* Mn$_2$P$_3$Ti$_2$ in P6$_3$/mmc: ML-r2SCAN meta-GGA volume 13.8 Å³/atom